A fitted model's guesses (not calculations):

formula; space group; case; method; formation energy [eV]
triclinic K2Mg2NbP3O13; P-1; neutral oxygen vacancy, O-rich; ML-hybrid DFT (HSE06); 4.73
cubic Ac2Ir2O7; Fd-3m; neutral oxygen vacancy, O-rich; ML-DFT (r2SCAN); 3.65
trigonal MnMg2N3; P-3m1; neutral nitrogen vacancy, N-rich; ML-DFT (r2SCAN); -0.15
monoclinic BaCuBr3; Pm; neutral bromine vacancy, Br-rich; ML-r2SCAN+rVV10; 3.27
hexagonal LaNiIn; P-62m; neutral lanthanum vacancy, La-rich; ML-DFT (r2SCAN); 3.07
hexagonal MgYSi4N7; P6_3mc; neutral yttrium vacancy, Y-rich; ML-DFT (r2SCAN); 11.81
Sb3OIr3; P63/m; neutral Sb vacancy, Sb-rich; ML-r2SCAN+rVV10; 2.12
GeMg2N2; I4/mmm; neutral Mg vacancy, Mg-rich; ML-r2SCAN+rVV10; 3.55
hexagonal Hf4SiN3; P6_3/mmc; neutral silicon vacancy, Si-rich; ML-DFT (r2SCAN); 1.03
triclinic Na4O2Se5; P-1; neutral selenium vacancy, Se-rich; ML-r2SCAN+rVV10; 0.38
orthorhombic Tl2O3; Fdd2; neutral oxygen vacancy, O-rich; ML-hybrid DFT (HSE06); 0.72
triclinic Sr11Fe7CuSb7O40; P-1; neutral strontium vacancy, Sr-rich; ML-DFT (r2SCAN); 8.37